Surrogate-model predictions (not simulated directly):

1. Ag5Pd2Cu4 (C2/m): ML-r2SCAN volume 14.9 Å³ per atom
2. IrGa3 (Cmcm): ML-r2SCAN volume 16.1 Å³ per atom
3. Mg3Ni3MnO8 (C2/m): ML-r²SCAN+U volume 9.56 Å³ per atom
4. CsNaThUS6 (P212121): ML-HSE06+D3 volume 27.0 Å³ per atom
5. Zr3Sb2N2 (I-4m2): ML-r2SCAN volume 19.8 Å³ per atom
6. Co3Au3Ta2O16 (P1): ML-r²SCAN+U volume 12.2 Å³ per atom
7. AlSn15Te16Pd3Pt4 (P1): ML-r²SCAN+rVV10 volume 27.5 Å³ per atom
8. Sr3Mg2Ru (Cmmm): ML-r2SCAN volume 32.6 Å³ per atom
9. Ti2Ni9Ru (P4/mmm): ML-r2SCAN volume 11.4 Å³ per atom
10. Cs7KRb4Na24P12 (P21): ML-LAK volume 29.5 Å³ per atom
11. ZrSn8Si3S24 (P1): ML-r²SCAN+rVV10 volume 24.3 Å³ per atom
12. Fe6GaIn5 (Cmmm): ML-r2SCAN volume 16.1 Å³ per atom